Estimated by a model fitted to DFT

At the estimated r2SCAN level, Ta(In) diffusing via V(In) with charge -2 in bixbyite In2O3 shows a migration barrier of 2.76 eV.

At the ML-predicted r2SCAN level, Sn_i, q = 0 in ZnTe (zinc-blende) shows a long-range migration barrier of 0.74 eV.

According to estimated HSE06, the Re_Si-V_Si pair carrying total charge +1 in Si (diamond-cubic) has a migration barrier of 1.99 eV.

According to estimated r2SCAN, the Be interstitial, q = +2 in zinc-blende GaP has a migration enthalpy of 0.82 eV.

According to ML-r2SCAN, vacancy-assisted Sb on Zn sites (with V_Zn), q = +1 in ZnS (F-43m) (zinc-blende) has an energy barrier for diffusion (excluding formation) of 1.92 eV.

At the ML-predicted r2SCAN level, Cd atom at an interstitial site with charge +2 in bulk 2H-WS2 shows an activation energy for migration of 0.8 eV.

At the ML-predicted r2SCAN level, mobile interstitial Sc with charge +3 in C (diamond-cubic) shows an energy barrier for diffusion (excluding formation) of 2.34 eV.

According to ML-predicted r2SCAN, As_i [+3] in anatase TiO2 has a rate-limiting migration barrier of 1.45 eV.

According to estimated HSE06, antimony migration by the interstitial mechanism in SnO (P4/nmm) (tetragonal, charge +1) has a migration barrier of 0.75 eV.

At the ML-estimated r2SCAN level, the He interstitial [+2] in Al2O3 (corundum) shows a rate-limiting migration barrier of 2.93 eV.

At the ML-predicted r2SCAN level, the -3 state of Ge-site Mg with an adjacent Ge vacancy in germanium shows a migration energy of 1.2 eV.

At the surrogate HSE06 level, interstitially diffusing Mn in the +4 charge state in rutile GeO2 shows a kinetic barrier to long-range diffusion of 1.3 eV.